Surrogate-model predictions

Calculations on body-centered cubic Mo(110)/Td-TaIrTe4(001) with ML-predicted r2SCAN+rVV10 yield a work of interfacial separation of 1.62 J m-2.
With ML-predicted r2SCAN+rVV10, we obtain for orthorhombic Rb2ZnCl4(010)/rhombohedral KTbS2(10-11) a work of interfacial separation of 0.38 J m-2.
With ML-predicted r2SCAN+rVV10, we obtain for tetragonal Ni3P(110)/orthorhombic TiGe2(001) a work of interfacial separation of 2.71 J m-2.
Calculations on Pm-3m ThRh3(110) on P63/mmc MoSe2(0001) with ML-predicted r2SCAN+rVV10 (remark: this method failed a lab check: work of separation) yield a work of interfacial separation of 1.62 J m-2.
With ML-predicted r2SCAN+rVV10, we obtain for MgCu2-type YNi2(100)/tetragonal Ta2Se(001) a work of interfacial separation of 1.44 J m-2.
Calculations on orthorhombic NiSi(011)/hexagonal GaN(10-10) with ML-predicted r2SCAN+rVV10 (remark: this method failed a lab check: work of separation) yield a work of interfacial separation of 2.88 J m-2.
Calculations on the NiAl(110)/YF3(111) (β-YF3 type) interface with ML-predicted r2SCAN+rVV10 (remark: this method failed a lab check: a work of adhesion's change between two substrates) yield a work of separation (WoS) of 0.66 J m-2.
Calculations on orthorhombic SrSnO3(010)/cubic AlAs(100) with ML-predicted r2SCAN+rVV10 yield a work of interfacial separation of 2.44 J m-2.
With ML-predicted r2SCAN+rVV10, we obtain for hexagonal NiSb(0001)/tetragonal MoO2(001) a work of interfacial separation of 2.42 J m-2.
Calculations on cubic CoCr2O4(110)/cubic BaZrO3(110) with ML-predicted r2SCAN+rVV10 yield a work of interfacial separation of 2.98 J m-2.
Calculations on the Ni(111)/Na2O(110) (antifluorite type) interface with ML-predicted r2SCAN+rVV10 (remark: this method failed a lab check: a work of adhesion's change between two substrates) yield a work of separation (WoS) of 1.3 J m-2.
With ML-predicted r2SCAN+rVV10, we obtain for cubic YP(100)/monoclinic HgCdO2(010) (remark: this method failed a lab check: work of separation) a work of interfacial separation of 1.32 J m-2.
With ML-predicted r2SCAN+rVV10, we obtain for monoclinic Ni5Ge3(110)/tetragonal CoPt(001) a work of interfacial separation of 3.8 J m-2.
Calculations on cubic TiW(110) [bcc (110)]/cubic LaRu2(110) with ML-predicted r2SCAN+rVV10 yield a work of interfacial separation of 4.52 J m-2.
Calculations on P63/mmc Zr(0001) on P63/mmc Zn(0001) with ML-predicted r2SCAN+rVV10 yield a work of interfacial separation of 2.83 J m-2.
With ML-predicted r2SCAN+rVV10, we obtain for tetragonal YB4(100)/body-centered cubic Mo(110) a work of interfacial separation of 3.13 J m-2.